Rough figures, taken from calculations and perturbed at random.

In this work, the CBO (In0.5625Al0.4375P − In0.375Ga0.625P) for the Ga0.625In0.375P/Al0.4375In0.5625P heterojunction on GaAs(001) at the approximate HSE06+SOC level is about -0.37 eV.
Q: What is the approximate dielectric-dependent hybrid+SOC CBO (β-Al0.25In0.25Ga1.5O3 − β-Al0.75In0.5Ga0.75O3) for β-Al0.75In0.5Ga0.75O3/β-Al0.25In0.25Ga1.5O3 on β-Ga2O3(001)? A: about -0.23 eV.
Entry for the In0.75Al0.1875Ga0.0625Sb/InSb heterojunction on InSb(001): approximate HSE06+SOC CBO (InSb − In0.75Al0.1875Ga0.0625Sb) = about -0.09 eV.
For the β-Ga0.75Al1.25O3/β-Ga1.75Al0.25O3 heterojunction on β-Al0.5Ga1.5O3(001), approximate dielectric-dependent hybrid+SOC gives the CBO (β-Al0.25Ga1.75O3 − β-Al1.25Ga0.75O3) as -0.77 eV.
